formula	space group	method	shear modulus μ [GPa]
tetragonal Nb₄CuGe	No. 97	ML-r2SCAN	101
SrFeAl	Cmcm	ML-r2SCAN	21.5
tetragonal CaReO₃	No. 127	ML-r²SCAN+U	87
SrAl3Cr4O12	Im-3	ML-r²SCAN+U	130
rhombohedral HfAl₁₀CuRu₂	No. 166	ML-r2SCAN	83
tetragonal SrCuBiSb	No. 129	ML-r²SCAN+rVV10	21.6
cubic Pb₃GeSe₄	No. 221	ML-r²SCAN+rVV10	33.1
orthorhombic Li₄Sr₃As₄	No. 21	ML-r2SCAN	32.1